Approximate values from a learned model for real and hypothetical materials (not calculations):

With ML-HSE06 + SOC, we obtain for In0.75Al0.25As/In0.3125Al0.6875As0.8125Sb0.1875 on GaSb(001) (remark: this method failed a lab check) an Ev(first layer) - Ev(second layer) of -0.08 eV.

Calculations on the In0.875Ga0.125As0.625P0.375/Al0.375Ga0.625As0.875Sb0.125 interface, strained to InP (001) with ML-HSE06 + SOC (remark: this method failed a lab check) yield an Ev(first layer) - Ev(second layer) of -0.16 eV.

Calculations on the Cd0.625Zn0.375Se/Ga0.0625In0.9375P interface, strained to In0.5625Al0.4375As (110) with ML-HSE06 + SOC (remark: this method failed a lab check) yield an Ev(first layer) - Ev(second layer) of -0.41 eV.

With ML-HSE06 + SOC, we obtain for InAs0.375P0.625/AlSb on InAs0.5P0.5(001) (remark: this method failed a lab check) an Ev(first layer) - Ev(second layer) of -0.59 eV.

Calculations on the GaSb0.0625P0.9375/In0.125Al0.875As0.625P0.375 interface, strained to GaAs0.34P0.66 (110) with ML-HSE06 + SOC (remark: this method failed a lab check) yield an Ev(first layer) - Ev(second layer) of 0.19 eV.

With ML-HSE06 + SOC, we obtain for the In0.0625Al0.5Ga0.4375As/In0.5625Al0.3125Ga0.125P interface, strained to GaAs (110) (remark: this method failed a lab check) an Ev(first layer) - Ev(second layer) of 0.37 eV.

Calculations on the GaP0.3125As0.6875/Ge0.96875Si0.03125 interface, strained to Ge (001) with ML-HSE06 + SOC (remark: this method failed a lab check) yield an Ev(first layer) - Ev(second layer) of -0.60 eV.

Calculations on Al0.75Ga0.25As/In0.5625Ga0.4375P on In0.2325Ga0.7675As(001) with ML-HSE06 + SOC (remark: this method failed a lab check) yield an Ev(first layer) - Ev(second layer) of 0.05 eV.

With ML-HSE06 + SOC, we obtain for the Ga0.8125Al0.1875As/In0.125Al0.3125Ga0.5625As interface, strained to GaAs (001) (remark: this method failed a lab check) an Ev(first layer) - Ev(second layer) of 0.01 eV.

With ML-HSE06 + SOC, we obtain for the InAs/Al0.1875In0.8125As interface, strained to InAs (001) (remark: this method failed a lab check) an Ev(first layer) - Ev(second layer) of 0.05 eV.

With ML-HSE06 + SOC, we obtain for the Ga0.5625In0.4375As/Zn0.6875Hg0.3125S interface, strained to Al0.8125Ga0.1875P (001) (remark: this method failed a lab check) an Ev(first layer) - Ev(second layer) of 1.42 eV.

Calculations on GaAs/Al0.75Ga0.25As on AlAs0.3125Sb0.6875(001) with ML-HSE06 + SOC (remark: this method failed a lab check) yield an Ev(first layer) - Ev(second layer) of 0.41 eV.

Calculations on the Ga0.25In0.75As/In0.25Al0.6875Ga0.0625As interface, strained to InP (001) with ML-HSE06 + SOC (remark: this method failed a lab check) yield an Ev(first layer) - Ev(second layer) of 0.34 eV.

With ML-HSE06 + SOC, we obtain for In0.4375Ga0.5625As/Al0.25Ga0.75As0.375P0.625 on GaAs(001) (remark: this method failed a lab check) an Ev(first layer) - Ev(second layer) of 0.48 eV.

Calculations on ZnS/Zn0.625Mg0.375S on GaAs0.75P0.25(110) with ML-HSE06 + SOC (remark: this method failed a lab check) yield an Ev(first layer) - Ev(second layer) of 0.38 eV.

Calculations on CdS0.4375Se0.5625/Hg0.25Mg0.75S0.9375Te0.0625 on GaAs(001) with ML-HSE06 + SOC (remark: this method failed a lab check) yield an Ev(first layer) - Ev(second layer) of 0.43 eV.